1. hexagonal MoC (101̄0)/palmierite-type Ba₃V₂O₈ (011̄2): ML-r2SCAN+rVV10 with HSE06 band edges (remark: this method failed a lab check) n-type Schottky barrier height 2.06 eV
2. ZnO/InₓGa₁₋ₓN (x = 0.125) interface, pseudomorphic on ZnO(0001): ML-HSE06 with spin–orbit coupling (remark: this method failed a lab check) conduction band lineup (In₀.₁₂₅Ga₀.₈₇₅N measured from ZnO) -0.03 eV
3. PdCu₂SiSe₄ (space group Ibam): ML-r2SCAN+rVV10 modulus of elasticity in shear 18.8 GPa
4. Ba5SeS4 (space group C2/m), As on Se's site: ML-hybrid DFT (HSE06) (remark: further charges may be stable) trap level Et − Ev (−/0) 1.51 eV
5. Si₁₋ₓGeₓ (x = 0.21875)/Si interface, pseudomorphic on Ge(110): ML-HSE06 with spin–orbit coupling (remark: this method failed a lab check) valence band lineup (Si₀.₇₈₁₂₅Ge₀.₂₁₈₇₅ measured from Si) 0.11 eV
6. RhPt₃(001) slab (space group I4/mmm): ML-DFT (r2SCAN) surface energy 2.21 J m-2
7. Mg₄CdSi₆Ir (space group C222₁): ML-r2SCAN+rVV10 ΔEf -0.16 eV/atom
8. glassy Ge₁₇Sb₁₀Te₅₄S₁₉: ML-r2SCAN+D3 (remark: a learned potential made the glass) estimated band gap excluding tail states 1.13 eV
9. YGa₄CuAg₂S₁₁ (space group Pnma): ML-DFT (r2SCAN) static dielectric constant 12.7
10. Ba₅Ge₃(101) slab (space group P4/ncc): ML-DFT (r2SCAN) surface energy 0.50 J m-2
11. Pt4GaGe (space group Cccm): ML-DFT (r2SCAN) intraband plasma frequency 4.66 eV
12. marinite lithium manganese sulfate(100) slab, from the bulk band edges: ML-r2SCAN+U valence band maximum below the vacuum level 8.18 eV